Within ML-HSE06, LiAlSi2As4 (I-4) is found to have a predicted smallest direct band-gap energy Eg,dir of 1.74 eV.
Within ML-HSE06, Ca2ZrO4 (Imma) is found to have a predicted smallest direct band-gap energy Eg,dir of 5.26 eV.